Estimates, from a fitted model

Columns: ML-estimated melting temperature [K]; ML-estimated bulk modulus [GPa]; ML-estimated mean atomic volume [Å³]; ML-estimated total thermal conductivity [W/(m K)]
Si$_{6}$Ni$_{3}$Os$_{3}$Pt, 1500, 217, 12.9, 10.3
Ga$_{3}$Ni, 800, 102, 15.4, 31.7
tetragonal CsReS$_{4}$ [I4$_{1}$/amd, #141], 930, 13.5, 30, 1.58
Rb$_{3}$RhC$_{6}$N$_{6}$, 600, 18.7, 21, 1.82
SeF$_{6}$, 150, 6.9, 14.8, 1.47
Rb3In2Br9, 730, 13.0, 35, 0.487
Tl$_{2}$Si(AsS$_{3}$)$_{2}$, 730, 21.4, 25, 0.63
CuI1.8Cl0.2, 610, 17.5, 32, 0.80
AuAg$_{2}$, 1200, 128, 16.9, 310
Co$_{3}$Ge$_{7}$, 1100, 138, 14.6, 17.2
KLi2YH6, 920, 34.9, 11.1, 3.10
BaYb4, 1000, 14.6, 44, 1.28
TlBO3 [Pm-3m], 1300, 134, 11.4, 7.5
KBi, 820, 16.6, 39, 4.20
Fe8Gd26In9 [P4/mbm], 1200, 52, 26, 2.12
Cs$_{3}$GdI$_{6}$, 910, 10.8, 52, 0.54